To the reader: each result here is what a machine-learned model estimates the named functional would give, not a calculation or measurement. Some random noise has been added.

For P_{O}-Fe_{Hf} in ordered Hf0.5Zr0.5O2 (Pc, ordered mixed crystal), we find the estimated DFT-HSE06 binding energy (positive if they attract) (between neutral defects) to be 4.77 eV.
Within the estimated DFT-HSE06 approximation, the binding energy (positive if they attract) (between neutral defects) for a vacancy–zinc defect pair (Vac_{S}–Zn_{i}) in 2H-WS2 takes the value 2.3 eV.
With exchange and correlation described by estimated DFT-HSE06, the association energy (isolated defects minus complex) for neutral defects for interstitial H next to interstitial Ti in ZrSiO4 (I41/amd) is about 1.18 eV.
Within the estimated DFT-HSE06 approximation, the binding energy for neutral pair from neutral constituents (> 0 is attractive) for Mo on Si's site next to interstitial Pd in 3C-SiC (F-43m) takes the value about 2.4 eV.
With the estimated DFT-HSE06 functional, the binding energy (> 0 is attractive) for neutral pair from neutral constituents for a pair made of Li at an interstitial site and Co at an interstitial site in h-BN (P6_3/mmc) works out to 1.70 eV.
In the case of Co on Mo's site next to interstitial Ta in 2H-MoS2 (P63/mmc), the association energy (neutral defects, > 0 is attractive) from estimated DFT-HSE06 is about 4.9 eV.
Modelling the (Li_i–Al_In) defect complex in indium(III) phosphide (InP) with estimated DFT-HSE06, one finds that the E_b for neutral defects (energy released on pairing) is 0.45 eV.
Based on estimated DFT-HSE06, the binding energy (positive if they attract) (between neutral defects) for the N-S pair (N_Sb–S_i) in gallium antimonide (GaSb) is estimated at 2.0 eV.
